Estimated by a model fitted to DFT

{"formula": "Ti(10-11) [P6₃/mmc] on top of Ni₃P(110) [I-4]", "xc": "ML-r2SCAN+rVV10", "ideal work of separation (W_sep) [J/m²]": 4.25}
{"formula": "LuMg(110) [Pm-3m] on top of TiC(100) [Fm-3m]", "xc": "ML-r2SCAN+rVV10", "ideal work of separation (W_sep) [J/m²]": 2.92}
{"formula": "Cd(0001) deposited on Li₃PO₄(010)", "xc": "ML-r2SCAN+rVV10", "remark": "this method failed a lab check: a work of adhesion's change between two substrates", "separation work [J/m²]": 0.37}
{"formula": "Pd(111) [Fm-3m] on top of CuAlO₂(11-20) [P6₃/mmc]", "xc": "ML-r2SCAN+rVV10", "remark": "this method failed a lab check: work of separation", "ideal work of separation (W_sep) [J/m²]": 1.68}
{"formula": "Fm-3m Ca(111) on F-43m GaP(111)B", "xc": "ML-r2SCAN+rVV10", "remark": "this method failed a lab check: work of separation", "ideal work of separation (W_sep) [J/m²]": 2.43}
{"formula": "Fm-3m KBr(110) on C2/m Ga2O3(100)", "xc": "ML-r2SCAN+rVV10", "ideal work of separation (W_sep) [J/m²]": 0.36}
{"formula": "CoPt(001) [P4/mmm] on top of ScGe(111) [Cmcm]", "xc": "ML-r2SCAN+rVV10", "ideal work of separation (W_sep) [J/m²]": 3.83}
{"formula": "Ti(0001) [P6₃/mmc] on top of ScB₂(11-20) [P6/mmm]", "xc": "ML-r2SCAN+rVV10", "ideal work of separation (W_sep) [J/m²]": 4.35}